Surrogate-model predictions

With estimated r2SCAN+rVV10, we obtain for a film of tetragonal FePt (100) on hexagonal ScB₂ (0001) an interface separation energy of 5.18 J m⁻².